To the reader: each result here is what a machine-learned model estimates the named functional would give, not a calculation or measurement. Some random noise has been added.

With estimated r2SCAN meta-GGA, the best-site segregation energy (interface minus semiconductor interior) for an interface between ScRh3 and Si (001) containing interstitial Mo (remark: an idealized interface) is -2.35 eV.
The estimated r2SCAN meta-GGA result for the interfacial segregation energy of the YSb/Ge (001) heterointerface hosting Hf at an interstitial site (remark: an idealized interface) is about -1.9 eV.
Using estimated r2SCAN meta-GGA, we find that the dopant segregation energy for an interface between a-TiO2 and Si (001) containing interstitial Ru (remark: an idealized interface; a learned potential made the glass) is about -0.5 eV.
For interstitial Cu at the plane of contact between Cr3Ga and Si (110) (remark: an idealized interface), the segregation energy per dopant atom at the estimated r2SCAN meta-GGA level of theory is -2.1 eV.
Based on estimated r2SCAN meta-GGA, the solute segregation energy (energy with the dopant at its preferred interface site less that with it in the semiconductor) for an interface between ZrAg (relaxed from COD 1509569) and Si (001) containing the Mg-on-Si substitution (remark: an idealized interface) is estimated at about -3.3 eV.
System: a-Tm0.9Zn0.1O1.45 on Ge (001) with As on the Ge sublattice at the interface (remark: an idealized interface; a learned potential made the glass); functional: estimated r2SCAN meta-GGA; segregation energy (dopant energy at the best interface site minus that inside the semiconductor): -0.6 eV.
Turning to interstitial Pt at the Nb5Si3/SiGe (001) interface (remark: an idealized interface), the estimated r2SCAN meta-GGA segregation energy (dopant energy at the best interface site minus that inside the semiconductor) amounts to -2.17 eV.
If estimated r2SCAN meta-GGA is used for the Ni/Si (001) interface with Te occupying one Si site (remark: an idealized interface), the resulting dopant segregation energy (best interface site relative to the semiconductor interior, negative if the interface is preferred) is -2.4 eV.
Next is H at an interstitial site at the a-Al0.6Hf0.4O1.7/SiGe (001) interface (remark: an idealized interface; a learned potential made the glass), where estimated r2SCAN meta-GGA puts the dopant segregation energy at -1.17 eV.
Using estimated r2SCAN meta-GGA, we find that the best-site segregation energy (interface minus semiconductor interior) for the PdTe/Si (111) interface with an extra F atom between lattice sites (remark: an idealized interface) is -0.86 eV.
For one W atom in an interstitial position sitting between the Gd5Si3 film and the Si (111) surface (remark: an idealized interface), the estimated r2SCAN meta-GGA segregation energy per atom (most stable interface position minus a position inside the semiconductor) is -3.05 eV.
